At the ML-r2SCAN level, Sr2Zn3Fe6Sn (space group R3m) shows a shear modulus of 35.3 GPa.